ML-DFT (r2SCAN) predicts that K<sub>3</sub>Li<sub>3</sub>SbAs<sub>11</sub> [C2] has a static permittivity of 11. ML-DFT (r2SCAN) gives BaAl<sub>4</sub>O<sub>7</sub> [Pmn2<sub>1</sub>] a static permittivity of 11.